Estimates for ideal, clean interfaces

ZrMo2(100) [Fd-3m] grown on ZrO2(100) [P42/nmc]
functional: surrogate r²SCAN+rVV10
remark: this method failed a lab check: work of separation
interfacial work of separation: 2.4 J/m²

Ca2Sn(001) [Pnma] grown on CaMg2N2(0001) [P-3m1]
functional: surrogate r²SCAN+rVV10
interfacial work of separation: 0.9 J/m²

I41/amd WB(001) on I23 Bi12SiO20(100)
functional: surrogate r²SCAN+rVV10
remark: this method failed a lab check: work of separation
interfacial work of separation: 1.4 J/m²

TiO(001) [C2/m] grown on TiRu(100) [Pm-3m]
functional: surrogate r²SCAN+rVV10
interfacial work of separation: 3.3 J/m²

Ta2GaC(0001) [P63/mmc] grown on MoO2(001) [P42/mnm]
functional: surrogate r²SCAN+rVV10
interfacial work of separation: 3.5 J/m²

Pd(111) [Fm-3m] grown on Rb2PbCl6(110) [Fm-3m]
functional: surrogate r²SCAN+rVV10
remark: this method failed a lab check: work of separation
interfacial work of separation: 1.3 J/m²

YPt3(100) [Pm-3m] grown on W(110) [Im-3m]
functional: surrogate r²SCAN+rVV10
interfacial work of separation: 5.2 J/m²

La2Si2O7(011) [P21/c] grown on InGaP2(112) [P-4m2] [zincblende (110)]
functional: surrogate r²SCAN+rVV10
interfacial work of separation: 0.8 J/m²

I4/mcm TiSb2(101) on P-3m1 Ni2In3(10-10)
functional: surrogate r²SCAN+rVV10
interfacial work of separation: 2 J/m²

CoSi(110) [P213] grown on Pt2B(0001) [P63/mmc]
functional: surrogate r²SCAN+rVV10
interfacial work of separation: 3.5 J/m²

Immm Nb3B4(001) on I4/mmm Ca4P2O(001)
functional: surrogate r²SCAN+rVV10
remark: this method failed a lab check: work of separation
interfacial work of separation: 1.6 J/m²

CoAl(110) [Pm-3m] grown on ThN(100) [Fm-3m]
functional: surrogate r²SCAN+rVV10
interfacial work of separation: 2.4 J/m²

Ba(110)/LaInO3(010) (orthorhombic perovskite structure)
functional: surrogate r²SCAN+rVV10
remark: this method failed a lab check: a work of adhesion's change between two substrates
interfacial work of separation: 3 J/m²

YIr2(100) [Fd-3m] grown on Sm(0001) [P63/mmc]
functional: surrogate r²SCAN+rVV10
interfacial work of separation: 3.6 J/m²

AgGaTe2(101) [I-42d] grown on GeSb2Te4(0001) [R-3m]
functional: surrogate r²SCAN+rVV10
interfacial work of separation: 0.2 J/m²

RbHoSe2(11-20) [R-3m] grown on Ac2O3(01-11) [P-3m1]
functional: surrogate r²SCAN+rVV10
interfacial work of separation: 1.2 J/m²

P63/mmc Ru(10-10) on Cmmm Ta5B6(010)
functional: surrogate r²SCAN+rVV10
interfacial work of separation: 6.5 J/m²

Na(100) [Im-3m] grown on MgPd(110) [Pm-3m]
functional: surrogate r²SCAN+rVV10
interfacial work of separation: 1 J/m²

Cu(100) [Fm-3m] grown on TaMoN(001) [P4/nmm]
functional: surrogate r²SCAN+rVV10
interfacial work of separation: 2.1 J/m²

Ag(111) [Fm-3m] grown on SrCuAs(0001) [P63/mmc]
functional: surrogate r²SCAN+rVV10
remark: this method failed a lab check: work of separation
interfacial work of separation: 0.9 J/m²

CoAl(110) [Pm-3m] grown on SrAgP(10-10) [P63/mmc]
functional: surrogate r²SCAN+rVV10
remark: this method failed a lab check: work of separation
interfacial work of separation: 1.3 J/m²

P6/mmm YSi2(10-10) on Pm-3m TbHg(100)
functional: surrogate r²SCAN+rVV10
interfacial work of separation: 2.6 J/m²

CoSi2(110) [Fm-3m] grown on Ni2Ge(001) [Pnma]
functional: surrogate r²SCAN+rVV10
interfacial work of separation: 4.2 J/m²

Rh(111) on NbSi2(0001) (C40 structure)
functional: surrogate r²SCAN+rVV10
remark: this method has passed no lab check, and failed one on pairs that react
interfacial work of separation: 5 J/m²

HoTe(100) [Fm-3m] grown on BaAg5(0001) [P6/mmm]
functional: surrogate r²SCAN+rVV10
interfacial work of separation: 1.3 J/m²

P63/mmc MnSb(10-10) on I4/mmm Hf3Te2(001)
functional: surrogate r²SCAN+rVV10
interfacial work of separation: 0.3 J/m²

P63/mmc Be(10-11) on Pmmn Cu3Al(021)
functional: surrogate r²SCAN+rVV10
interfacial work of separation: 3.3 J/m²

Li(111) [Im-3m] grown on YSe(100) [Fm-3m]
functional: surrogate r²SCAN+rVV10
interfacial work of separation: 0.7 J/m²

LaGa2(0001) [P6/mmm] grown on GaSb(110) [F-43m]
functional: surrogate r²SCAN+rVV10
remark: this method failed a lab check: work of separation
interfacial work of separation: 1.8 J/m²

Mo2C(010) [Pbcn] grown on TiSi(210) [Pnma]
functional: surrogate r²SCAN+rVV10
interfacial work of separation: 4.1 J/m²

Al(111)/Pd-terminated PdCoO2(0001) (delafossite structure)
functional: surrogate r²SCAN+rVV10
remark: this method has passed no lab check, and failed one on pairs that react
interfacial work of separation: 5.3 J/m²

MgAg(111) [Pm-3m] grown on Li2Se(111) [Fm-3m]
functional: surrogate r²SCAN+rVV10
remark: this method failed a lab check: work of separation
interfacial work of separation: 0.6 J/m²